Predictions of a model fitted to DFT for known or invented materials (not calculations).

gold hydride (AuH) [Pnma]; ML-r2SCAN+rVV10; vibrational contribution to the free energy at 50 K: 104.2 meV per atom
yttrium copper manganese selenide (YCuMnSe<sub>3</sub>) [P2<sub>1</sub>2<sub>1</sub>2<sub>1</sub>]; ML-r2SCAN; vibrational contribution to the free energy at 50 K: 24.0 meV per atom
C<sub>3</sub>H<sub>7</sub>NO<sub>4</sub> [Pna2<sub>1</sub>]; ML-r2SCAN+rVV10; vibrational contribution to the free energy at 50 K: 208.4 meV per atom
Zr-Cu-Mg compound ZrCu<sub>2</sub>Mg [Fm-3m]; ML-r2SCAN; vibrational contribution to the free energy at 50 K: 31.1 meV per atom
SrCu2Cl8 [I-4]; ML-r2SCAN; vibrational contribution to the free energy at 50 K: 29.9 meV per atom
Nd3AlO6 [Cmc21]; ML-r2SCAN; vibrational contribution to the free energy at 50 K: 62.6 meV per atom
MgSbF<sub>5</sub> [Pbcm]; ML-r2SCAN; vibrational contribution to the free energy at 50 K: 49.6 meV per atom
Sr2CuO2Cl [R-3m]; ML-r2SCAN; vibrational contribution to the free energy at 50 K: 41.6 meV per atom
CdGa<sub>2</sub>SiAs<sub>4</sub> [I-42m]; ML-r2SCAN+rVV10; vibrational contribution to the free energy at 50 K: 34.6 meV per atom
In7AlAs8 [F-43m]; ML-r2SCAN+rVV10; vibrational contribution to the free energy at 50 K: 28.1 meV per atom
Ba<sub>2</sub>Cu(VO<sub>4</sub>)<sub>2</sub> [C2/m]; ML-r2SCAN; vibrational contribution to the free energy at 50 K: 64.3 meV per atom
BaMgNi3 [I4mm]; ML-r2SCAN; vibrational contribution to the free energy at 50 K: 28.8 meV per atom
GeTa2O6 [Cc]; ML-r2SCAN; vibrational contribution to the free energy at 50 K: 66.3 meV per atom
beryllium calcium oxide (Be<sub>3</sub>CaO<sub>4</sub>) [P-43m]; ML-r2SCAN; vibrational contribution to the free energy at 50 K: 97.6 meV per atom
tin gallium oxide (SnGaO<sub>2</sub>) [R-3m]; ML-r2SCAN; vibrational contribution to the free energy at 50 K: 55.2 meV per atom
Ac(SeO<sub>4</sub>)F [C2/c]; ML-r2SCAN+U; vibrational contribution to the free energy at 50 K: 63.5 meV per atom
La<sub>4</sub>N<sub>2</sub>Te<sub>2</sub>S [C2/m]; ML-r2SCAN; vibrational contribution to the free energy at 50 K: 33.6 meV per atom
YNiB<sub>3</sub>O<sub>7</sub> [C2]; ML-r2SCAN+U; vibrational contribution to the free energy at 50 K: 107.4 meV per atom
SnICl [P1]; ML-r2SCAN+rVV10; vibrational contribution to the free energy at 50 K: 15.7 meV per atom
Bi2Ti2O5S2 [Pnnm]; ML-r2SCAN; vibrational contribution to the free energy at 50 K: 54.3 meV per atom
calcium nickel oxide (CaNi<sub>3</sub>O<sub>4</sub>) [Pmmm]; ML-r2SCAN; vibrational contribution to the free energy at 50 K: 62.0 meV per atom
In2AlO4 [C2/m]; ML-r2SCAN; vibrational contribution to the free energy at 50 K: 67.3 meV per atom
Mg<sub>3</sub>Be<sub>6</sub>Cd<sub>3</sub>Ga<sub>4</sub>Se<sub>22</sub> [I-42m]; ML-r2SCAN+rVV10; vibrational contribution to the free energy at 50 K: 36.7 meV per atom
francium lanthanum oxide (FrLaO<sub>2</sub>) [Cmmm]; ML-r2SCAN; vibrational contribution to the free energy at 50 K: 34.6 meV per atom